crystal	functional	electron barrier [eV]
CuPd(110) on MgAl2O4(001) (spinel structure)	ML-r²SCAN+rVV10 with HSE06 band edges	3.58
Cr(110)/Bi2O3(−101) interface	ML-r²SCAN+rVV10 with HSE06 band edges	1.06